# Estimates from a network trained on simulations for possibly hypothetical materials (not first-principles results)

When a (0001) slab of As<sub>3</sub>N (R-3m, No. 166) is calculated with ML-PBEsol, the work function is 4.53 eV.